Surrogate-model predictions

hexagonal germania, Ga–Mn defect pair (Ga_Ge–Mn_i) by ML-predicted HSE -> E_bind (neutral defects, positive means attraction) 4.41 eV
diamond-cubic Ge (Fd-3m), Te on Ge's site next to interstitial vanadium (V, which isn't a vacancy) by ML-estimated HSE -> E_bind (EF at the CBM, positive means attraction) 0.64 eV
alpha-aluminum oxide (R-3c), Na–Y defect pair (NaAl–YAl) by estimated HSE -> E_bind (neutral defects, positive means attraction) 0.53 eV
diamond cubic silicon, S–F defect pair (S_Si–F_i) by ML-HSE -> E_bind (EF at the CBM, positive means attraction) 1.18 eV
C-type yttria, Al–Be defect pair (AlY–BeY) by ML-HSE -> E_bind (EF at the CBM, positive means attraction) 0.21 eV
4H-silicon carbide (P6_3mc), Bi–O defect pair (BiSi–OC) by estimated HSE -> E_bind (neutral defects, positive means attraction) 2.39 eV
2H-tungsten diselenide, F–Nb defect pair (FSe–NbW) by ML-HSE -> E_bind (F_Se⁰ + Nb_W⁻¹ -> (F_Se–Nb_W)⁻¹, positive means attraction) 0.41 eV
monoclinic hafnia, In–O defect pair (In_Hf–O_i) by surrogate HSE -> E_bind (In_Hf⁰ + O_i⁺² -> (In_Hf–O_i)⁺², positive means attraction) 0.7 eV